Estimates for ideal, clean interfaces

Within estimated r²SCAN+rVV10, a film of tetragonal Li2CN2 (101) on trigonal ZrS2 (0001) is found to have a work of separation of 0.4 J m-2.
a film of trigonal Ti3O (0001) on cubic TbHg (111) was studied in estimated r²SCAN+rVV10, where its work of separation equals 3.2 J m-2.
P-62m Pd2Si(11-21) on Fm-3m Co(110) was studied in estimated r²SCAN+rVV10, where its work of separation equals 3.6 J m-2.
Within estimated r²SCAN+rVV10, Pnma PdGe(011) on R-3m Sr2NI(0001) (remark: this method failed a lab check: work of separation) is found to have a work of separation of 0.3 J m-2.
RuAl(110) on Cu2O(111) (cuprite structure) was studied in estimated r²SCAN+rVV10 (remark: this method failed a lab check: a work of adhesion's change between two substrates), where its work of separation equals 2.5 J m-2.
Within estimated r²SCAN+rVV10, a film of hexagonal Nb2GaC (0001) on cubic CoSi2 (111) is found to have a work of separation of 4.3 J m-2.
Within estimated r²SCAN+rVV10, P6222 TaGe2(10-11) on P63/mmc Hf(10-10) is found to have a work of separation of 3.8 J m-2.
Pnma Pt3Ge2(001) on Pm-3m SrHg(100) was studied in estimated r²SCAN+rVV10, where its work of separation equals 2.4 J m-2.
Within estimated r²SCAN+rVV10, Fm-3m Co2MnSn(110) on Fm-3m PbF2(110) (remark: this method failed a lab check: work of separation) is found to have a work of separation of 1.1 J m-2.
Pnma Co2Si(101) on P4/mmm FePt(100) was studied in estimated r²SCAN+rVV10, where its work of separation equals 4.8 J m-2.
Within estimated r²SCAN+rVV10, a Pb (001) coating on BaO-terminated BaZrO3 (001) (remark: this method failed a lab check: a work of adhesion's change between two substrates) is found to have a work of separation of 0.5 J m-2.
Within estimated r²SCAN+rVV10, a film of 1T-PdTe2 (0001) on hexagonal Co (0001) is found to have a work of separation of 2 J m-2.
Pm-3n Cr3Si(100) on Im-3m Li(110) was studied in estimated r²SCAN+rVV10, where its work of separation equals 2.2 J m-2.
a film of hexagonal Y5Ge3 (10-10) on fcc Ag (100) was studied in estimated r²SCAN+rVV10, where its work of separation equals 2.2 J m-2.
Within estimated r²SCAN+rVV10, a film of C49 ZrSi2 (010) on tetragonal TiH2 (101) is found to have a work of separation of 2.6 J m-2.
Within estimated r²SCAN+rVV10, a film of fcc Cu (100) on cubic LaSn3 (100) is found to have a work of separation of 2.2 J m-2.
Within estimated r²SCAN+rVV10, a film of hexagonal CuAlO2 (10-10) on orthorhombic InS (100) is found to have a work of separation of 0.5 J m-2.
Within estimated r²SCAN+rVV10, a film of C15 NdPt2 (111) on tetragonal MoO2 (101) is found to have a work of separation of 3.4 J m-2.
Within estimated r²SCAN+rVV10, a film of fcc Au (100) on monoclinic NbSb2 (20-1) is found to have a work of separation of 1.8 J m-2.
Within estimated r²SCAN+rVV10, a film of pyrite-type CuS2 (100) on hexagonal YCu5 (10-10) is found to have a work of separation of 2.8 J m-2.
Within estimated r²SCAN+rVV10, a film of tetragonal AgYTe2 (001) on tetragonal BaS3 (100) is found to have a work of separation of 0.6 J m-2.
a film of tetragonal Bi2O2Se (101) on monazite NdPO4 (010) was studied in estimated r²SCAN+rVV10, where its work of separation equals 0.5 J m-2.
Within estimated r²SCAN+rVV10, a film of monoclinic In2Ge2O7 (110) on trigonal SrMg2N2 (0001) is found to have a work of separation of 1.7 J m-2.
a film of anti-ThCr2Si2-type La2BiO2 (101) on hexagonal CaAgAs (10-10) was studied in estimated r²SCAN+rVV10 (remark: this method failed a lab check: work of separation), where its work of separation equals 1.3 J m-2.
Within estimated r²SCAN+rVV10, a film of brownmillerite Ba2In2O5 (100) on tetragonal Ba2ZrO4 (001) is found to have a work of separation of 1.3 J m-2.
Within estimated r²SCAN+rVV10, a film of MAX-phase Ti2AlN (0001) on cubic TiIr3 (100) is found to have a work of separation of 6.3 J m-2.
Within estimated r²SCAN+rVV10, a film of fcc Th (100) on orthorhombic antiperovskite Ba3GeO (010) (remark: this method failed a lab check: work of separation) is found to have a work of separation of 1 J m-2.
a film of cubic Fe (110) on monoclinic Ta2O5 (111) was studied in estimated r²SCAN+rVV10 (remark: this method failed a lab check: work of separation), where its work of separation equals 1.5 J m-2.
Within estimated r²SCAN+rVV10, Fm-3m Ag(110) on Cmc21 Ge2ON2(110) (remark: this method failed a lab check: work of separation) is found to have a work of separation of 1.4 J m-2.
Within estimated r²SCAN+rVV10, a film of pyrite-type CuS2 (110) on pyrite-type PdAs2 (110) is found to have a work of separation of 1.7 J m-2.
Pm-3m ScAl3(111) on Fm-3m ThP(100) was studied in estimated r²SCAN+rVV10, where its work of separation equals 1.5 J m-2.
Within estimated r²SCAN+rVV10, P213 CoSi(100) on Im-3m Na(110) is found to have a work of separation of 1.5 J m-2.